Approximate values: calculated results with some random noise added.

Property: energy relative to the main interface site (as an interstitial, in the interior of Si0.75Ge0.25); system: Li_i at the Si/Si₀.₇₅Ge₀.₂₅(001) heterointerface (2D concentration of 1.66×10¹⁴ atoms per cm²) (remark: the alloy is an ordered stand-in); approximate r²SCAN value: 0.05 eV.
According to approximate HSE06, the binding energy (positive if they attract) (N_O(+2) + Ta_Hf(+1) → N_O–Ta_Hf(+3)) for the (N_O + Ta_Hf) complex in ZrHfO₄ (Pc, monoclinic, modeled as an ordered alloy) equals 0.1 eV.
For the (C_O + Y_Hf) complex in o-HfO₂ (Pca2₁, orthorhombic), we find the approximate r²SCAN lowest energy found relative to the nearest pair (charge -3, 4.59 Å apart) to be -0.51 eV.
Approximate r²SCAN (VASP, on a learned potential's structure, cutoff ev: 450, mesh ang: 32, semicore: True) puts the segregation energy per defect for the O-doped Ru (10-14) GB (interstitial site 1) at about -2.40 eV.
Modelling the (N_O + N_O) complex in tetragonal GeO₂ with approximate HSE06, one finds that the binding energy (positive if they attract) (N_O(0) + N_O(+2) → N_O–N_O(+2)) is 1.88 eV.
Method: approximate r²SCAN; property: solute-vacancy binding energy (positive if they attract); structure: diffusion of silver-site vanadium via silver vacancies in Ag; value: 0.04 eV.
For C migration by the interstitial mechanism in YF3 (Pnma, orthorhombic, charge -2, unpaired electrons: 2), we find the approximate HSE06 migration barrier (along [0 0 1]) to be 1.0 eV.
If approximate r²SCAN is used for diffusion of molybdenum-site indium via molybdenum vacancies in Mo, the resulting activation energy of diffusion is about 4.2 eV.
We consider the (Al_Si + B_C) complex in 4H-SiC (P6₃mc, hexagonal), for which the approximate HSE06 binding energy (positive if they attract) (between neutral defects) is 0.71 eV.
Q: What is the approximate r²SCAN binding energy (positive if they attract) (Ge_C(0) + N_C(0) → Ge_C–N_C(0)) for the (Ge_C + N_C) complex in C (Fd-3m, cubic)? A: 0.72 eV.
The approximate r²SCAN+rVV10 with HSE06 band edges functional places the electron barrier from the lower sheet into the upper for a bilayer with In2Se3-oct on top of MoO₃ (remark: unreliable, as it has next to no gap) at about 1.1 eV.
Approximate r²SCAN+rVV10 with HSE06 band edges valence offset (film less substrate) for Fm-3m ZrO2(111) on I-42d ZnSnSb2(101): about -4.40 eV.
This section concerns the (C_N + P_N) complex in GaN, whose binding energy (positive if they attract) (between neutral defects) in approximate HSE06 is 0.5 eV.
The predicted top of the highest hop in which the guest moves for F migration by the vacancy mechanism in Al2O3 (C2/m, θ-phase, on O's site, paired with a vacancy of O, charge +1) (remark: At the highest saddle the closed shell isn't the lowest electronic state), using approximate HSE06, is about 3.5 eV.
Applied to Al on Ti's site next to Ga on Ti's site in rutile TiO2 (P42/mnm) (remark: sensitive to the host's soft mode), approximate HSE06 gives the metastable transition level above valence band (-1/-2) as about 0.31 eV.
